Estimates, from a fitted model

For each compound: ML-estimated second-order elastic constant C12 [GPa]; ML-estimated enthalpy of formation ΔH_f [eV/atom]
Ag1 Be2 I5 | 12.2 -0.60
C4 Si3 | 123 -0.28
Al3 Ga1 In6 P10 | 55 -0.48
CDyO3 (R-3c) | 85 -2.8
B2 Co2 Ho1 N1 (I4/mmm) | 140 -0.79
Mn3Au2(GeO4)3 | 74 -1.6
TlSb₀.₉₈Bi₀.₀₂O₃ | 50 -1.4
Y0.06Zr0.94O1.909 | 147 -3.8
La1 Ni1 | 45.9 -0.27
Mn0.95Ge2.067Ru0.05 | 40.4 -0.08
B2 Ge1 Ni2 Tb1 | 121 -0.59
Cr1 O6 Sb1 Sr2 | 103 -2.6
Ni₀.₈₅Rh₁.₁₅P (P-62m) | 177 -0.67
B2 Lu1 Ni2 S1 | 111 -0.78
Rb2AgBiCl6 | 20.9 -1.5
NiAu4 | 150 0.03
Lu₀.₅Gd₀.₅ | 28.0 -0.12
F26 Hf3 Na3 Nb1 Sr3 | 28.0 -3.8
Fe₀.₂₇Ni₃.₇₃ (Fm-3m) | 148 -0.04
O9 Pb3 Sn2 W1 (Pm-3m) | 60 -1.7
Pt0.9V0.1 | 204 -0.14
Si0.2B0.8 | 57 -0.05
Cd1 F4 Li1 Na1 | 35.1 -2.8